Calculated results with some random noise added

Task: estimate the approximate HSE06 result for substitutional titanium on the silicon sublattice beside a Mg_Si substitution in 4H-SiC in P63mc.
Answer: charge-neutral pair binding energy -0.18 eV

Q: What does approximate HSE06 give for C in place of one O atom paired with a vacancy on the O site in alpha-quartz SiO2 in P3221 (remark: C_O–v_O(0) has rearranged away from the named sites)?
A: The binding energy, neutral complex from neutral partners is 1.05 eV.

Task: estimate the approximate HSE06 result for the nearest-neighbour pair of one Ga atom in place of a host Al atom and Zr on the Al sublattice in wurtzite AlN in P63mc.
Answer: ε(+1/0) referenced to the valence band edge 4.33 eV

Task: estimate the approximate HSE06 result for the Sc_Hf-Si_Hf pair in monoclinic HfO2 (remark: the host may rearrange around Sc_Hf–Si_Hf(+1)).
Answer: depth of the +1/0 level below the CBM 4.81 eV

Q: What does approximate HSE06 give for the +1 state of F on the O site paired with a O vacancy in MgO (rock-salt) (remark: At the highest saddle the closed shell isn't the lowest electronic state)?
A: The activation energy for migration (in all three dimensions) is 4.46 eV.

Task: estimate the approximate HSE06 result for a complex of a single N vacancy and an interstitial H atom at nearest-neighbour separation in h-BN.
Answer: binding energy (positive if they attract) (v_N(0) + H_i(-1) → v_N–H_i(-1)) 1.97 eV

Task: estimate the approximate HSE06 result for Al on Ge's site next to Ga on Ge's site in rutile GeO2.
Answer: 0/-1 level relative to the VBM 0.71 eV

Task: estimate the approximate HSE06 result for O on As's site next to Te on As's site in zinc-blende AlAs in F-43m (remark: the host may rearrange around O_As–Te_As(0)).
Answer: binding energy (positive if they attract) (between neutral defects) 1.42 eV

Task: estimate the approximate HSE06 result for the Sb_Si-Si_i pair in silicon.
Answer: +3/+2 charge-state transition energy above the VBM 0.19 eV

Q: What does approximate HSE06 give for substitutional B on the Si site and a single Mg atom replacing Si side by side in beta-Si3N4 in P63/m?
A: The binding energy (positive if they attract) (Fermi level at the conduction band's bottom) is -1.39 eV.

Q: What does approximate HSE06 give for Ga in place of one Zr atom in monoclinic ZrO2?
A: The location of ε(0/-1) above the valence band edge is 0.72 eV.

Q: What does approximate HSE06 give for diffusing Mn interstitials with charge +2 in Si2N2O in Cmc21 (orthorhombic, unpaired electrons: 5)?
A: The migration barrier (along [0 0 1]) is 0.29 eV.

Q: What does approximate HSE06 give for N at a site normally held by O in the first coordination shell of Zr substituting for Al in alpha-Al2O3 (remark: N_O–Zr_Al(+4) may not be converged; the host may rearrange around N_O–Zr_Al(+4))?
A: The energy gain upon N_O(+3) + Zr_Al(+1) → N_O–Zr_Al(+4) is -0.6 eV.

Task: estimate the approximate r2SCAN result for interstitially diffusing F, q = -1 in In2O3 in Ia-3 (bixbyite).
Answer: migration barrier (in all three dimensions) 1.5 eV

Task: estimate the approximate HSE06 result for interstitially diffusing Cl [+1] in CdTe in F-43m (zinc-blende).
Answer: long-range migration barrier (in all three dimensions) 0.59 eV

Task: estimate the approximate r2SCAN result for P in interstitial configuration [-1] in GaSb (zinc-blende) (remark: The final single points moved r2SCAN's barrier by +0.25 eV, so it depends on the k-points, or on which electronic state a run finds).
Answer: migration energy (in all three dimensions) 0.75 eV

Q: What does approximate HSE06 give for a H_i interstitial beside a V_S vacancy in tungstenite (WS2) in P63/mmc?
A: The fixed-charge binding energy (q = 0) is 2.68 eV.

Task: estimate the approximate HSE06 result for a nearest-neighbor pair of a missing Y atom and Zr at an Y site in cubic Y2O3 in Ia-3 (remark: at or just beyond a band edge in HSE06).
Answer: ε(-2/-3) referenced to the valence band edge 6.33 eV

Q: What does approximate HSE06 give for the nearest-neighbour configuration of a single Ga vacancy and Zn substituting for Ga in zinc-blende GaP (remark: Zn_Ga–v_Ga(0) can rearrange into a lower defect; the host may rearrange around Zn_Ga–v_Ga(0); Zn_Ga–v_Ga(-1) can rearrange into a lower defect; the host may rearrange around Zn_Ga–v_Ga(-1); Zn_Ga–v_Ga can rearrange into a lower defect)?
A: The transition level for 0/-1 relative to the VBM is 0.14 eV.

Q: What does approximate HSE06 give for a vacancy of La next to a vacancy of O in hexagonal La2O3 (remark: v_La–v_O(-5) may not be converged)?
A: The energy gain upon v_La(-3) + v_O(-2) → v_La–v_O(-5) is -0.42 eV.

Task: estimate the approximate HSE06 result for substitutional N on the As sublattice paired with the Ga vacancy in zinc-blende GaAs (remark: v_Ga can rearrange into a lower defect).
Answer: binding energy with pair and constituents neutral 0.66 eV

Task: estimate the approximate r2SCAN result for Na on the Zn site paired with a Zn vacancy in the -3 charge state in ZnS in F-43m (zinc-blende) (remark: The guest and the vacancy have formal charges of one sign, so they may repel, and be kept together only by the definition; In r2SCAN a form with the empty site further from the guest, or the host further rearranged, lies up to 0.3 eV below the lowest compact form; The r2SCAN search in 216 sites also met a path whose top is at only about 0.9 eV).
Answer: activation energy for migration (in all three dimensions) 1.35 eV

Q: What does approximate r2SCAN give for the interstitial Cr atom, q = +2 in LaAlO3 in R-3c (rhombohedral, unpaired electrons: 4)?
A: The rate-limiting migration barrier (in all three dimensions) is 1.73 eV.

Task: estimate the approximate HSE06 result for the In_Ga-Ga_i pair in wurtzite GaN in P63mc.
Answer: charge-neutral pair binding energy 0.03 eV

Task: estimate the approximate HSE06 result for the Zr_Sc-V_O complex in cubic Sc2O3.
Answer: (-1/-2) level measured from the valence band maximum 5.77 eV

Task: estimate the approximate HSE06 result for the first-neighbour pair formed by substitutional Li on the Zn site and an empty Ga lattice site in InGaZnO4 in P2/m (an ordered alloy) (remark: Li_Zn–v_Ga(-3) can rearrange into a lower defect; Li_Zn–v_Ga(-4) can rearrange into a lower defect; Li_Zn–v_Ga(-4) may not be converged; Li_Zn–v_Ga can rearrange into a lower defect).
Answer: transition level above valence band (-3/-4) 2.77 eV